compound, space group, case, method, remark, result
Mg6CuHg2F18, Pc, "(010) surface, from the bulk band edges", ML-r²SCAN, -, valence band maximum below the vacuum level 7.8 eV
trigonal CrMnNbO6, P312, temp. 300 K, ML-r²SCAN, -, κ_lat without phonon-isotope scattering 14 W/(m·K)
"InGaAs (68.75% In)/InAsP (56.25% P), coherently strained to (001)-oriented InP", -, -, ML-HSE06 with spin–orbit coupling, this method failed a lab check, valence band offset of In0.6875Ga0.3125As with respect to InAs0.4375P0.5625 0.2 eV
Fr2KFe3F12, C2/c, -, ML-HSE, -, predicted band gap 4.7 eV
monoclinic Ba4CaO15Ti5, Cm, -, an ML model of an optimally tuned hybrid with spin-orbit coupling, -, predicted band gap 3.9 eV
fcc Pd, -, dilute limit of Ag doping, ML-r²SCAN, -, ΔH_sol (elemental solute reference) 0.0 eV
NaGaSi2O6, C2/c, at 300 K, ML-r²SCAN, -, κ_lat without phonon-isotope scattering 7 W/(m·K)
SrMg2O3, P-3m1, interstitial O, ML-r2SCAN with HSE06 band edges, further charges may be stable, donor level (0/+1) above Ev 0.7 eV